Estimated by a model fitted to DFT

When Ti₃AlC(111) grown on Mg₂GeO₄(111) is calculated with ML-predicted r2SCAN+rVV10 (remark: this method failed a lab check: work of separation), the work of separation is 3.75 J m-2.
When Al(110) grown on TmOI(001) is calculated with ML-predicted r2SCAN+rVV10 (remark: this method failed a lab check: work of separation), the work of separation is 0.37 J m-2.
When Nd₂O₂Se(011̄1) grown on BaO(100) is calculated with ML-predicted r2SCAN+rVV10, the work of separation is 0.77 J m-2.
We ran ML-predicted r2SCAN+rVV10 on Ti₃AlC₂(0001) grown on Nb₅B₆(010) and found that its work of separation is 3.81 J m-2.
When Pnma LaFeO3(100) on Fm-3m MgSe(100) is calculated with ML-predicted r2SCAN+rVV10, the work of separation is 1.06 J m-2.
When Ta₂N(101̄0) grown on TaSe₃(001) is calculated with ML-predicted r2SCAN+rVV10, the work of separation is 2.15 J m-2.
We ran ML-predicted r2SCAN+rVV10 on P63/m Nb3Te4(10-10) on Pm-3m TiRe(110) and found that its work of separation is 2.4 J m-2.
We ran ML-predicted r2SCAN+rVV10 on TiO(201) grown on V₃B₂(201) and found that its work of separation is 3.33 J m-2.
We ran ML-predicted r2SCAN+rVV10 on WB(112) grown on CaCl₂(110) (remark: this method failed a lab check: work of separation) and found that its work of separation is 0.56 J m-2.
When Tl(0001) on Sc-ended ScB2(0001) (aluminium diboride structure) is calculated with ML-predicted r2SCAN+rVV10 (remark: this method has passed no lab check, and failed one on pairs that react), the work of separation is 1.85 J m-2.
When Co₂MnGa(100) grown on HoRh(110) is calculated with ML-predicted r2SCAN+rVV10, the work of separation is 3.59 J m-2.
When Ba₂Nb₅O₉(001) grown on Zr₃AlN(021) is calculated with ML-predicted r2SCAN+rVV10, the work of separation is 2.5 J m-2.